A fitted model's guesses for known or invented materials (not simulated directly).

According to ML-r²SCAN with HSE06 band edges, a vacant Ba site (Va(Ba)) in BaGeN2 [Pbca] (in the growth that favours it most) (remark: further charges may be stable) has a formation energy with the Fermi level at midgap of 1.74 eV.
According to ML-r²SCAN with HSE06 band edges, N substituting for O (N(O)) in CsPrC2O6 [C2/c] (in the growth that favours it most) (remark: further charges may be stable) has a formation energy with the Fermi level at midgap of 2.45 eV.
At the ML model of the study of a defect (r²SCAN, against HSE06's band edges) level, interstitial Cu in YF3 [Pnma] (remark: further charges may be stable) shows a defect formation energy for a midgap Fermi level, minimized over the allowed atomic chemical potentials of 3.51 eV.
According to an ML model of the study of a defect (r²SCAN, against HSE06's band edges), Al substituting for Si (Al(Si)) in Sr4SiN4 [C2/c] (remark: further charges may be stable) has a defect formation energy for a midgap Fermi level, minimized over the allowed atomic chemical potentials of 0.69 eV.
According to ML-r²SCAN with HSE06 band edges, Au substituting for Ta (Au(Ta)) in TaGdO4 [C2/m] (in the growth that favours it most) (remark: further charges may be stable) has a formation energy with the Fermi level at midgap of 3.02 eV.
According to ML-r²SCAN with HSE06 band edges, interstitial Na in Na2MgZnP2 [P-6m2] (in the growth that favours it most) (remark: further charges may be stable) has a formation energy with the Fermi level at midgap of 1.20 eV.
According to an ML model of the study of a defect (r²SCAN, against HSE06's band edges), Br at an interstitial site (Br(i)) in SnAl4O7 [Pmn2_1] (remark: further charges may be stable) has a defect formation energy for a midgap Fermi level, minimized over the allowed atomic chemical potentials of 2.86 eV.
At the ML model of the study of a defect (r²SCAN, against HSE06's band edges) level, H at an interstitial site (H(i)) in GaCuOSe [P2_1/c] (remark: further charges may be stable) shows a defect formation energy for a midgap Fermi level, minimized over the allowed atomic chemical potentials of 1.34 eV.
According to ML-r²SCAN with HSE06 band edges, O on S's site in Ag2InGaS4 [I-4] (in the growth that favours it most) (remark: further charges may be stable) has a formation energy with the Fermi level at midgap of 0.83 eV.
According to ML-r²SCAN with HSE06 band edges, H at an interstitial site (H(i)) in Ge2SiO6 [C2/c] (in the growth that favours it most) (remark: further charges may be stable) has a formation energy with the Fermi level at midgap of 0.53 eV.
According to ML-r²SCAN+rVV10 with HSE06 band edges, Co substituting for Zn (Co(Zn)) in Zn3MgS4 [P-43m] (in the growth that favours it most) (remark: further charges may be stable) has a formation energy with the Fermi level at midgap of 0.14 eV.
According to ML-r²SCAN with HSE06 band edges, Cl substituting for O (Cl(O)) in SrSiO3 [C2/c] (in the growth that favours it most) (remark: further charges may be stable) has a formation energy with the Fermi level at midgap of 1.49 eV.
At the ML-r²SCAN with HSE06 band edges level, F on O's site in HfO2 [Pbca] (in the growth that favours it most) (remark: further charges may be stable) shows a formation energy with the Fermi level at midgap of -1.55 eV.
At the ML-r²SCAN with HSE06 band edges level, Bi vacancy in K5BiMo4O16 [C2/c] (in the growth that favours it most) (remark: further charges may be stable) shows a formation energy with the Fermi level at midgap of 2.61 eV.
According to ML-r²SCAN with HSE06 band edges, interstitial F in CaClF [P4/nmm] (in the growth that favours it most) (remark: further charges may be stable) has a formation energy with the Fermi level at midgap of 1.65 eV.
According to ML-r²SCAN with HSE06 band edges, Mg on La's site in La2Cu2O2TeS [P4mm] (in the growth that favours it most) (remark: further charges may be stable) has a formation energy with the Fermi level at midgap of 0.27 eV.